# Predictions of a model fitted to DFT for materials that may not exist (not first-principles results)

Sn3VNb2Zr3B4 (space group Cmmm) was studied in ML-r2SCAN meta-GGA, where its ε_2^inter(5 eV) equals 12.2.
Within ML-r2SCAN meta-GGA, Ag2HfAs2 (space group P4/mbm) is found to have an ε_2^inter(5 eV) of 9.1.
Within ML-r2SCAN meta-GGA, Hf2TiCu4Si4 (space group Immm) is found to have an ε_2^inter(5 eV) of 11.2.
Pt2PO2 (space group Cm) was studied in ML-r2SCAN+rVV10, where its ε_2^inter(5 eV) equals 5.83.
Within ML-r2SCAN meta-GGA, HfSc3N2H2 (space group P3m1) is found to have an ε_2^inter(5 eV) of 6.15.
Within ML-r2SCAN meta-GGA, In4Mg2Sc (space group Cmmm) is found to have an ε_2^inter(5 eV) of 3.67.
Within ML-r2SCAN meta-GGA, Al5MoGa6 (space group Cmmm) is found to have an ε_2^inter(5 eV) of 6.96.
Within ML-r2SCAN meta-GGA, Ag2Pt2Zn (space group C2/c) is found to have an ε_2^inter(5 eV) of 5.33.
PtRh2Y3 (space group P4/mmm) was studied in ML-r2SCAN meta-GGA, where its ε_2^inter(5 eV) equals 9.9.
AlNi2Ag (space group R3m) was studied in ML-r2SCAN meta-GGA, where its ε_2^inter(5 eV) equals 6.08.
Nb3V3Ge2B (space group P-62m) was studied in ML-r2SCAN meta-GGA, where its ε_2^inter(5 eV) equals 10.9.
AgIr2Hf (space group Fm-3m) was studied in ML-r2SCAN meta-GGA, where its ε_2^inter(5 eV) equals 12.7.
Nb2Na3Se6 (space group P-31m) was studied in ML-r2SCAN+rVV10, where its ε_2^inter(5 eV) equals 7.51.
Within ML-r2SCAN meta-GGA, MnPtZn4Sn2 (space group P-6m2) is found to have an ε_2^inter(5 eV) of 7.48.
Cu2GaYBaB (space group P1) was studied in ML-r2SCAN meta-GGA, where its ε_2^inter(5 eV) equals 5.59.
Within ML-r2SCAN meta-GGA, Zn2AuNi5 (space group Pbam) is found to have an ε_2^inter(5 eV) of 6.69.
Ti2Gd3SbP3 (space group P-3m1) was studied in ML-r2SCAN meta-GGA, where its ε_2^inter(5 eV) equals 9.0.
Within ML-r2SCAN meta-GGA, InZn5Ba6 (space group Cmmm) is found to have an ε_2^inter(5 eV) of 3.38.
Tc2MoV5 (space group P-31m) was studied in ML-r2SCAN meta-GGA, where its ε_2^inter(5 eV) equals 13.2.
Sr2Pt4OCa3 (space group P-4m2) was studied in ML-r2SCAN meta-GGA, where its ε_2^inter(5 eV) equals 4.82.
Within ML-r2SCAN+rVV10, Al3Zr8Y4Te6Se3 (space group P2/m) is found to have an ε_2^inter(5 eV) of 9.2.
Pt2Ru3Y8 (space group Cmmm) was studied in ML-r2SCAN meta-GGA, where its ε_2^inter(5 eV) equals 7.56.
Within ML-r2SCAN meta-GGA, Au6Ag3Al3Ca2Ba (space group I-4) is found to have an ε_2^inter(5 eV) of 4.93.
RhCr5 (space group P4/mmm) was studied in ML-r2SCAN meta-GGA, where its ε_2^inter(5 eV) equals 10.2.